# Learned estimates of DFT results for materials that may not exist (not first-principles results)

Calculations on amorphous La30Y28Zr23Sr19 oxynitride with 16% N with ML-r2SCAN+rVV10 (remark: a learned potential made the glass) yield a Young's modulus of elasticity of 85 GPa.
With ML-r2SCAN+rVV10, we obtain for NbB<sub>2</sub>(10-11) on V<sub>2</sub>AlC(0001) (remark: this method failed a lab check) an ideal work of separation of 4.89 J m-2.
Calculations on amorphous Ta<sub>2</sub>O<sub>5</sub>–HfO<sub>2</sub>–ZrO<sub>2</sub> (49.3 mol% Ta<sub>2</sub>O<sub>5</sub>, 32.8 mol% HfO<sub>2</sub>, 17.9 mol% ZrO<sub>2</sub>) with ML-r2SCAN+rVV10 (remark: a learned potential made the glass) yield a Young's modulus of elasticity of 106 GPa.
With ML-r2SCAN+rVV10 with HSE06 band edges, we obtain for the Re(0001)/MgWO<sub>4</sub>(−111) interface a Schottky barrier height for electrons of 0.94 eV.
With ML-r2SCAN+U, we obtain for NaK2WF6 [C2/c] a heat of formation of -2.93 eV per atom.
With ML-r2SCAN+rVV10 with HSE06 band edges, we obtain for Pnma PtGe(101) on Pbam PbZrO3(011) (remark: this method failed a lab check) a Schottky barrier height for electrons of 1.46 eV.
Calculations on the interface of GaAs with MgS<sub>0.875</sub>Te<sub>0.125</sub> on GaAs(001) with ML-HSE06 with spin–orbit coupling (remark: this method failed a lab check) yield a valence band step from MgS<sub>0.875</sub>Te<sub>0.125</sub> to GaAs of 1.58 eV.
Calculations on Ba2Co12Ga5 [R-3m] with ML-r2SCAN yield a Drude plasma frequency of 2.77 eV.
With ML-r2SCAN, we obtain for Na<sub>3</sub>Li(N<sub>3</sub>)<sub>4</sub> [P422, no. 89] (remark: without LO-TO splitting) a highest Γ-point phonon frequency of 2154 cm^-1.
With ML-r2SCAN, we obtain for an AgIr/a-ZrO<sub>2</sub> stack (remark: a learned potential made the glass; this method failed a lab check) an effective work function of 4.13 eV.
Calculations on hexagonal C(0001) on a La<sub>2</sub>SiO<sub>5</sub>(010) substrate with ML-r2SCAN+rVV10 with HSE06 band edges (remark: this method failed a lab check) yield a Schottky barrier height for electrons of 3.96 eV.
Calculations on CdCl<sub>2</sub>(0001) on GeSe(100) with ML-r2SCAN+rVV10 (remark: this method failed a lab check) yield an ideal work of separation of 0.22 J m-2.